Rough figures, taken from calculations and perturbed at random

At the approximate r2SCAN level, substitutional W on the Ni sublattice diffusing with a Ni vacancy in Ni (fcc) shows an activation energy for migration (in all three dimensions) of 1.67 eV.
At the approximate r2SCAN level, the interstitial B atom in Mo in Im-3m (bcc) shows a diffusion barrier (in all three dimensions) of 1.05 eV.
At the approximate HSE06 level, Al hopping via vacancies in MgO in Fm-3m (rock-salt, on Mg's site, paired with a vacancy of Mg, charge -1) shows an energy barrier for diffusion (excluding formation) (in all three dimensions) of 2.27 eV.
According to approximate r2SCAN, Br(i) in charge state +1 in SnO (tetragonal) has a migration energy (within the (0 0 1) plane) of 0.35 eV.
According to approximate r2SCAN, vanadium migration by the interstitial mechanism in SnO2 in P42/mnm (rutile, charge +4, unpaired electrons: 1) has a ΔE$_{m}$ ([0 0 1] direction) of 0.8 eV.
At the approximate r2SCAN level, the Ge_Zr-V_Zr pair carrying total charge -4 in monoclinic ZrO2 shows a migration energy (along [0 0 1]) of 2.64 eV.
According to approximate r2SCAN, migration of interstitial Mn in HfSiO4 in I41/amd (zircon-type, charge 0, unpaired electrons: 3) has a diffusion barrier (along [0 0 1]) of 0.28 eV.
At the approximate r2SCAN level, Br migration by the interstitial mechanism in WS2 in P63/mmc (bulk 2H, charge +1) shows a migration barrier (within the (0 0 1) plane) of 0.22 eV.
At the approximate r2SCAN level, diffusing Ag interstitials carrying total charge +1 in polar orthorhombic HfO2 shows an activation energy for migration (along [0 0 1]) of 1.37 eV.
At the approximate HSE06 level, mobile interstitial La with charge +3 in SiC (4H) shows a migration enthalpy (within the (0 0 1) plane) of 2.78 eV.
At the approximate r2SCAN level, F(i)(-1) in cuprite Cu2O (remark: The lowest form's or the saddle's largest moves, in the smaller cell and then in HSE06, add up to over 0.8 Å, so HSE06's value is less sure) shows a migration barrier (in all three dimensions) of 0.55 eV.
According to approximate r2SCAN, Ti-site Re with an adjacent Ti vacancy in hcp Ti has a migration barrier (within the (0 0 1) plane) of 0.59 eV.
According to approximate r2SCAN, Al migration by the interstitial mechanism in MoS2 in P63/mmc (bulk 2H, charge +1) has a long-range migration barrier (within the (0 0 1) plane) of 1.69 eV.
According to approximate HSE06, Ti(In) diffusing via V(In) with charge -2 in InP (zinc-blende) has an activation energy for migration (in all three dimensions) of 1.32 eV.
According to approximate r2SCAN, S migration by the interstitial mechanism in Ga2O3 in C2/m (β-phase, charge +2) has an energy barrier for diffusion (excluding formation) (along [0 1 0]) of 1.28 eV.
At the approximate r2SCAN level, Cu(Ni) diffusing via V(Ni) in orthorhombic NiSi shows an activation energy for migration (along [0 1 0]) of 2.22 eV.
According to approximate r2SCAN, the -4 state of Si_Ti with a neighbouring V_Ti in rutile TiO2 has an activation energy for migration (in all three dimensions) of 1.48 eV.
According to approximate r2SCAN, interstitially diffusing He in Rh (fcc) has a migration energy (in all three dimensions) of 0.25 eV.
At the approximate HSE06 level, Mg(i), q = +2 in CaF2 in Fm-3m (fluorite-type) shows an energy barrier for diffusion (excluding formation) (in all three dimensions) of 1.87 eV.
At the approximate HSE06 level, Sn(i) carrying total charge +2 in garnet Y3Al5O12 shows a long-range migration barrier (in all three dimensions) of 0.86 eV.
At the approximate HSE06 level, interstitially diffusing Mg carrying total charge +2 in InGaZnO4 (ordered crystalline) shows a migration barrier (along [0 1 0]) of 1.71 eV.
According to approximate r2SCAN, phosphorus migration by the interstitial mechanism in SiGe in F-43m (ordered zinc-blende, charge -1) has a rate-limiting migration barrier (in all three dimensions) of 0.5 eV.
At the approximate r2SCAN level, the 0 state of interstitial Ru in zinc-blende ZnS (unpaired electrons: 2) shows a migration barrier (in all three dimensions) of 0.5 eV.